Surrogate-model predictions for known or invented materials:

Calculations on Ag3B9Se10O5 (I-4) with ML-r2SCAN meta-GGA yield an ε∞ (r2SCAN) of 5.31.
With ML-r²SCAN+rVV10, we obtain for Au1 Hg1 I2 In1 Te2 (P2₁) an enthalpy of formation of -0.31 eV/atom.